Predictions of a model fitted to DFT for materials that may not exist

## amorphous Si₀.₅₆Al₀.₄Ti₀.₀₄O₁.₂N₀.₄
an ML model of a learned potential results
ρ_mass: 2.70 g/cc

## tetragonal MoTiRb₂N₄ (I-4, #82)
ML-r2SCAN meta-GGA results
shear modulus G: 33.0 GPa

## bilayer NbOBr2
ML-r2SCAN+rVV10 results
remark: this method failed a lab check
work of separation: 0.226 J/m^2

## amorphous Te₆₇Sb₃₃
an ML model of a learned potential results
ρ_mass: 6.09 g/cc